Estimates, from a fitted model

# room-temperature ML-estimated elastic modulus for Na0.225H0.525CoO2
value = '133 GPa'
# room-temperature ML-estimated optical refractive index for Al2Sr3Ge3O12
value = '1.78'